## cubic TaC (100)/hexagonal MgTe (101̄0) interface
ML-r2SCAN+rVV10 with HSE06 band edges results
remark: this method failed a lab check
n-type Schottky barrier height: 1.55 eV